According to ML-r2SCAN shifted to the HSE06 gap, cerium phosphate in I4_1/a, No. 88 has a n(589 nm) of 1.76.

According to ML-r2SCAN shifted to the HSE06 gap, TlGdAs4O12 in P2_1/c, No. 14 has a n(589 nm) of 1.84.

According to ML-r2SCAN+rVV10 shifted to the HSE06 gap, C16H22Br2O2 in P-1, No. 2 has a n(589 nm) of 1.74.

At the ML-r2SCAN shifted to the HSE06 gap level, RbK(OH)Cl in P2_1/m, No. 11 shows a n(589 nm) of 1.54.

At the ML-r2SCAN shifted to the HSE06 gap level, Na2Ba6Nb2O9(PO4)2 in P-3m1 shows a n(589 nm) of 1.90.

According to ML-r2SCAN shifted to the HSE06 gap, Cs3Na(SeO4)2 in P-3m1 has a n(589 nm) of 1.65.

At the ML-r2SCAN+U+rVV10 shifted to the HSE06 gap level, Li2CdCl5 in Cm, No. 8 shows a n(589 nm) of 1.86.

According to ML-r2SCAN+rVV10 shifted to the HSE06 gap, S13H8FNO4 in Cc, No. 9 has a n(589 nm) of 1.99.

At the ML-r2SCAN shifted to the HSE06 gap level, Zn2B6O9S2 in Cc shows a n(589 nm) of 1.84.

At the ML-r2SCAN shifted to the HSE06 gap level, Ca3SnSe4 in P2/c shows a n(589 nm) of 2.89.

At the ML-r2SCAN+rVV10 shifted to the HSE06 gap level, ReF in P1 shows a n(589 nm) of 3.85.

At the ML-r2SCAN+U shifted to the HSE06 gap level, Tl2ZrW3O12 in C2, No. 5 shows a n(589 nm) of 2.25.

According to ML-r2SCAN shifted to the HSE06 gap, RaSrAmAsO6 in Fm-3m, No. 225 has a n(589 nm) of 2.10.

According to ML-r2SCAN shifted to the HSE06 gap, sodium orthotitanate in P-1, No. 2 has a n(589 nm) of 1.68.

According to ML-r2SCAN shifted to the HSE06 gap, RbGdTiO4 in Pbcm, No. 57 has a n(589 nm) of 1.99.

According to ML-r2SCAN+U shifted to the HSE06 gap, Sr13Mo8O30 in P-1, No. 2 has a n(589 nm) of 2.16.